# Learned estimates of DFT results for known or invented materials

Q: What does ML-DFT (r2SCAN) give for Mn3Ag2BiMo9Pd8 (C2/m)?
A: The electron-phonon resistivity at 300 K is 61 μΩ·cm.

Task: estimate the ML-HSE06 + SOC result for In0.125Al0.75Ga0.125N/Al0.3125Ga0.6875N on GaN(0001) (remark: this method failed a lab check).
Answer: valence band offset of In₀.₁₂₅Al₀.₇₅Ga₀.₁₂₅N with respect to Al₀.₃₁₂₅Ga₀.₆₈₇₅N -0.2 eV

Q: What does ML-r²SCAN+rVV10 with HSE06 band edges give for Bi₂Te₃ monolayer/Mo(110) (remark: this method failed a lab check)?
A: The Schottky barrier height for electrons is -0.7 eV.

Task: estimate the ML-DFT (r2SCAN) result for V₃PdS₆ (R3̄).
Answer: predicted band-gap energy 0.0 eV

Task: estimate the ML-r²SCAN+rVV10 result for hexagonal LaBr₃(101̄1)/delafossite PtCoO₂(0001), coincidence cell 4 (remark: this method failed a lab check).
Answer: work of separation per unit area 1.9 J/m2

Q: What does ML-hybrid DFT (HSE06) give for NaCN₃ (P1)?
A: The optical permittivity ε_opt is 2.5.

Q: What does ML-DFT (r2SCAN) give for Sn₆Cr₂Zr₃S (Pmmn)?
A: The bulk modulus K is 87 GPa.

Q: What does ML-r²SCAN+D3 give for amorphous Sb₂₇As₂₉Te₃₂Se₁₂ (remark: a learned potential made the glass)?
A: The energy of formation is 0.0 eV/atom.

Task: estimate the ML-PBEsol+U result for NiCrP₂O₇ (P1) (remark: without LO-TO splitting).
Answer: highest phonon wavenumber at q = 0 (without LO–TO splitting) 1158 cm⁻¹

Q: What does ML-r²SCAN+rVV10 give for Li₄Sr₆Si₂AsN₇ (P6₃/mmc)?
A: The E_f is -1.1 eV/atom.

Task: estimate the ML-r²SCAN+rVV10 result for cubic HfPdSn(110)/bcc V(110), coincidence cell 2 (remark: this method failed a lab check).
Answer: work of separation per unit area 4.1 J/m2

Task: estimate the ML-r²SCAN+rVV10 result for monolayer TiS3 on Pt(100).
Answer: unrelaxed separation energy per unit area 2.2 J/m2

Task: estimate the ML-r²SCAN+rVV10 result for La₂CaSe₄ (Fd3̄m).
Answer: effective mass of electrons 0.7 m_e

Task: estimate the ML-hybrid DFT (HSE06) result for Zn₃S₂O₉ (P2₁/m) (remark: without LO-TO splitting).
Answer: highest phonon wavenumber at q = 0 (without LO–TO splitting) 1206 cm⁻¹

Task: estimate the ML-DFT (r2SCAN) result for Al₂Rh₃La₅ (I2₁3).
Answer: shear modulus of elasticity 19 GPa

Task: estimate the ML-DFT (r2SCAN) result for Ti3Pt5 on GaSb(001).
Answer: interface energy per unit area 0.8 J/m2